Neural-network predictions

According to ML-r2SCAN+rVV10 with HSE06 band edges, a film of WSi₂(101) on InTaO₄(010) (remark: this method failed a lab check) has a Φ_Bn of 1.11 eV.